Machine-learning estimates, not calculations

formula & symmetry & system & functional & remark & result \\
\hline
diamond-cubic Ge & Fd-3m & Cu on Ge's site next to Lu on Ge's site & estimated HSE06 & shallow levels aren't counted & (0/2-) CTL above the VBM 0.41 eV \\
theta-aluminium oxide & C2/m, No. 12 & Nb–C defect pair (Nb$_\text{Al}$–C$_\text{O}$) & estimated HSE06 & - & binding energy E$_{b}$ (energy cost of separating the pair) for C$_\text{O}^{0}$ + Nb$_\text{Al}^{+}$ → (C$_\text{O}$-Nb$_\text{Al}$)$^{+}$ 1.88 eV \\
GaSb (gallium(III) antimonide) & - & S–Cl defect pair (S$_\text{Sb}$–Cl$_\text{Sb}$) & surrogate HSE06 & shallow levels aren't counted & (3+/2+) CTL above the VBM 0.11 eV \\
α-quartz germanium oxide & P3$_{1}$21, No. 152 & Zn–N defect pair (Zn$_\text{Ge}$–N$_\text{O}$) & ML-estimated HSE06 & shallow levels aren't counted & (2+/+) CTL below the CBM 3.95 eV \\